# Neural-network predictions for real and hypothetical materials (not calculations)

We ran ML-r2SCAN+rVV10 on a (001)-oriented surface of lutetium oxide LuO<sub>2</sub> in C2/m and found that its ionization energy is 5.79 eV.
We ran ML-r²SCAN on a W<sub>8</sub>Ca<sub>4</sub>S<sub>7</sub>O<sub>21</sub>(101) slab in Ima2 and found that its ionization energy is 5.72 eV.
When a Mn<sub>3</sub>Gd<sub>2</sub>Ge<sub>2</sub>O<sub>13</sub>(130) slab in C2/c is calculated with ML-r²SCAN, the ionization energy is 6.15 eV.
When an YLi<sub>2</sub>SbP<sub>4</sub>O<sub>14</sub>(010) slab in P1 is calculated with ML-r²SCAN, the ionization energy is 7.03 eV.